Surrogate-model predictions

monoclinic HfO2, Y_Hf substitution next to interstitial Be by ML-HSE06 -> energy released by the reaction Y_Hf(-1) + Be_i(+2) → Y_Hf–Be_i(+1) 0.66 eV